Formula, Space group, Functional, Result
ordered Hf0.5Zr0.5Sn2, "Amm2, no. 38", ML-r²SCAN, plasma frequency 3.2 eV
TiMnNiGa, "Pmmm, no. 47", ML-r²SCAN, plasma frequency 3.3 eV
La6Ir2AuO3, "C2/m, no. 12", ML-r2SCAN+rVV10, plasma frequency 2.6 eV
Pd2AlSn, "Fm-3m, no. 225", ML-r²SCAN, plasma frequency 7.0 eV
ScZrFe4, F-43m, ML-r²SCAN, plasma frequency 3.5 eV
Pt3CuB, "R-3m, no. 166", ML-r²SCAN, plasma frequency 5.3 eV
Sc6RhIn3, P21/m, ML-r²SCAN, plasma frequency 1.6 eV
LaNi2Ir3, "P6/mmm, no. 191", ML-r²SCAN, plasma frequency 4.5 eV
Ta6Nb6VRuW, "Immm, no. 71", ML-r²SCAN, plasma frequency 5.4 eV
Ca2Pd6Ge, "P-3m1, no. 164", ML-r²SCAN, plasma frequency 4.0 eV
Ir4Pt, "Immm, no. 71", ML-r²SCAN, plasma frequency 8.5 eV
Zr3Re5Os, R-3, ML-r²SCAN, plasma frequency 3.0 eV
Ag2Zn5Ga5, C2/m, ML-r²SCAN, plasma frequency 7.0 eV
Li7Zr2Co4Te, Fm-3m, ML-r²SCAN, plasma frequency 2.1 eV
Sr3Ga2B2, "Immm, no. 71", ML-r²SCAN, plasma frequency 3.1 eV
Lu4As3Se, "Cmmm, no. 65", ML-r²SCAN, plasma frequency 4.1 eV
Fe3Pd13, Amm2, ML-r²SCAN, plasma frequency 4.8 eV
Ir6Al3Sn2Mn2, "P-62m, no. 189", ML-r²SCAN, plasma frequency 3.2 eV
Sc2Mn4V2PdW, "P4/mmm, no. 123", ML-r²SCAN, plasma frequency 3.1 eV
SrGa2H2, "P-3m1, no. 164", ML-r²SCAN, plasma energy in r2SCAN 1.3 eV
MoRu6Cu, P4/mmm, ML-r²SCAN, plasma frequency 5.4 eV
Nd9Gd3AlIn3N4, "Pm-3m, no. 221", ML-r²SCAN, plasma frequency 2.0 eV
ordered LaZrAl0.25Ga0.75, "Cmmm, no. 65", ML-r²SCAN, plasma frequency 2.5 eV
RuScP2, "P2_1/m, no. 11", ML-r²SCAN, plasma frequency 3.0 eV
Al12Sn5Pd2Pt2, "P1, no. 1", ML-r²SCAN, plasma frequency 3.7 eV
F2Ba4Sn3Bi, "P-4m2, no. 115", ML-r²SCAN, plasma frequency 2.9 eV
ordered LaSi0.5Sn0.5, "R3m, no. 160", ML-r2SCAN+rVV10, plasma frequency 2.2 eV
Hf7Ti28V4CrRu40, "P1, no. 1", ML-r²SCAN, plasma frequency 2.9 eV
SrNiPt2Zn4, "C2/m, no. 12", ML-r²SCAN, plasma frequency 4.7 eV
Zr3Sc4Zn3Ga4Sn, P-4m2, ML-r²SCAN, plasma frequency 2.7 eV
MgSc5Sn10Sb14As2, "C2/m, no. 12", ML-r2SCAN+rVV10, plasma frequency 2.5 eV
MgNi2Ga2, "P4/mbm, no. 127", ML-r²SCAN, plasma frequency 4.9 eV